Estimated by a model fitted to DFT

Q: What does surrogate r2SCAN+rVV10 give for hexagonal InGaO₃ (0001) deposited on rhombohedral MoS₂ (0001)?
A: The work of separation is 0.31 J m⁻².

Task: estimate the surrogate r2SCAN+rVV10 result for P63/mmc Ti(10-11) on F-43m NiMnSb(110).
Answer: work of separation 3.58 J m⁻²

Task: estimate the surrogate r2SCAN+rVV10 result for cubic Ac (111) deposited on hexagonal YGa₂ (0001).
Answer: work of separation 2.82 J m⁻²

Q: What does surrogate r2SCAN+rVV10 give for La (111) bonded to Mo-terminated cubic perovskite-structured SrMoO₃ (001) (remark: this method has passed no lab check, and failed one on pairs that react)?
A: The work of separation is 2.63 J m⁻².

Task: estimate the surrogate r2SCAN+rVV10 result for cubic PrMg (100) deposited on hexagonal Ru (101̄0).
Answer: work of separation 3.82 J m⁻²

Q: What does surrogate r2SCAN+rVV10 give for cubic Na (110) deposited on orthorhombic Ir₂Si (100)?
A: The work of separation is 1.89 J m⁻².

Q: What does surrogate r2SCAN+rVV10 give for AgMg (110) bonded to spinel-structured ZnGa₂O₄ (001) (remark: this method failed a lab check: a work of adhesion's change between two substrates)?
A: The work of separation is 1.28 J m⁻².

Task: estimate the surrogate r2SCAN+rVV10 result for cubic NaBr (100) deposited on tetragonal CdSnAs₂ (110).
Answer: work of separation 0.29 J m⁻²

Task: estimate the surrogate r2SCAN+rVV10 result for tetragonal Mo₅Si₃ (100) deposited on hexagonal Tb (0001).
Answer: work of separation 3.65 J m⁻²

Task: estimate the surrogate r2SCAN+rVV10 result for cubic VN (100) deposited on hexagonal NiSb (0001).
Answer: work of separation 2.31 J m⁻²

Q: What does surrogate r2SCAN+rVV10 give for hexagonal Ti₃Se₄ (101̄0) deposited on tetragonal Ti₄O₅ (101)?
A: The work of separation is 2.2 J m⁻².

Q: What does surrogate r2SCAN+rVV10 give for cubic BaZrO₃ (100) deposited on tetragonal Ag₂BaGeS₄ (001)?
A: The work of separation is 0.56 J m⁻².